Estimates, from a fitted model

For each compound: ML-estimated thermal conductivity [W/(m K)]; ML-estimated average volume per atom [Å³ per atom]; ML-estimated shear modulus [GPa]; ML-estimated Debye temperature Θ_D [kelvins]
Cs₃AgTe₂ | 0.60, 48.5, 5.6, 100
HoSbPt | 3.0, 23.0, 58, 262
Bi₃NbO₇ | 0.9, 14.65, 45.3, 293
CsNi₂Te₂ | 4.8, 26.8, 12.2, 138
Hf3Sb4Pd3 | 2.3, 19.95, 52, 256
Heusler MnSiRh₂ | 24, 13.10, 72, 352
Ag₃SnBi₇ | 9, 27.7, 12.8, 122
La(GaSe₂)₃ | 0.69, 25.4, 22.4, 228
Sr₀.₈Ca₀.₂TiO₃ | 4.4, 11.79, 106, 547
Eu₆Si₃Mo₂Rh₄O₂₇ | 2.6, 12.63, 54, 387
Mg0.75Mn0.25Te9 | 0.77, 32.4, 14.5, 157
AgDy(SO₄)₂ | 1.4, 12.92, 26.8, 329
Ti2Y6S3O10 | 2.7, 14.94, 60, 442
La4Au2Te0.27O8.73 | 2.2, 15.81, 46.9, 314
ZrSb₀.₂As₁.₃₈S₀.₃₉ | 4.1, 19.48, 63, 361
Mg₀.₁₉₃₅Fe₀.₇₆₂Pb₀.₀₂₁₅O | 4.6, 10.19, 61, 497
SrPr₆OsBr₁₂ | 0.58, 33.7, 11.1, 155
As₃N₅ | 21, 13.68, 44.2, 395
La₃HfCr | 1.2, 29.4, 17.9, 155
Cs₂MgGeSe₄ (I222, orthorhombic) | 0.68, 34.4, 7.8, 142
Mg₅Ga₆Se₁₄ | 3.2, 23.6, 20.3, 234
Sr(HO)₂ | 8, 11.96, 19.6, 337
H₂Ru₁₂O₂₅ | 8, 10.13, 84, 518
CrSiS3 | 2.8, 19.18, 24.8, 337